Estimates, from a fitted model

# ML-estimated modulus of compression [GPa]
NaAu1.95Ge0.05, 77
Ta0.9Nb0.1B1.92, 330
BLiSe6Si2, 28
Pd4Si5, 150
Pr2Sm4O9, 140
B0.69Zr0.4F3.31 (space group Pm-3m), 43
TiGa, 120
Zr2Si5Mn6C3, 170
AlTlS2, 33
B0.8Sb0.2Br3 (space group P63/m), 9
LiDyFe5AsO12, 160
Cs3N, 10
BaInSBr3, 23
MgH2SeO5, 48
MgSi2O5 (space group Cmcm), 180
Ba0.03Ca0.97H2S2, 21